Note: every value here is a machine-learned estimate of the named method's result; none was calculated or measured. Some random noise has been added.

Estimated r2SCAN predicts the bulk-to-interface segregation energy for Nb6C5 on Si(111) with C on the Si sublattice at the interface (remark: an idealized interface) to be about -1.4 eV.
For the interfacial dopant segregation energy of one Sb atom in place of a host Ge atom placed at the Ta (bcc)-on-Ge(001) interface (remark: an idealized interface), estimated r2SCAN yields about -1.2 eV.
What does estimated r2SCAN give for the best-site segregation energy (interface minus semiconductor interior) of the Nb interstitial at the Ge(001) face beneath a layer of Lu5Si3 (remark: an idealized interface)? -2.41 eV.
Question: For a single Zn interstitial at the interface between V3Pd (relaxed from COD 1523039) and Si(110) (remark: an idealized interface), what is the interface segregation energy (referenced to the dopant inside the semiconductor, negative if the best interface site attracts it) in estimated r2SCAN? Answer: -2.19 eV.
In this work, the best-site segregation energy (interface minus semiconductor interior) for a substitutional Mg atom at the junction of PtGe2 (CaCl2 type) and Ge(111) (remark: an idealized interface) at the estimated r2SCAN level is -1.86 eV.
In estimated r2SCAN, the segregation energy associated with a single Mn interstitial at the plane of contact between Sb and Si(111) (remark: an idealized interface) is -0.8 eV.
For the Rh (fcc)/SiGe(001) interface with Bi substituting for Si (remark: an idealized interface), estimated r2SCAN gives the interface segregation energy as -1.2 eV.
Note that the estimated r2SCAN interfacial segregation energy (energy at the preferred interface site, taking the semiconductor interior as zero) for a single H interstitial at an interface site in the Mo (bcc)/Ge(001) stack (remark: an idealized interface) is -1.02 eV.
Method: estimated r2SCAN; property: bulk-to-interface transfer energy (dopant energy at the best interface site minus that in the semiconductor); structure: the Nb interstitial at the junction of ScGe and SiGe(001) (remark: an idealized interface); value: about -1.03 eV.
With the estimated r2SCAN functional, the bulk-to-interface segregation energy for substitutional Al at the interface between NiSi2 and Ge(111) (remark: an idealized interface) works out to -0.5 eV.
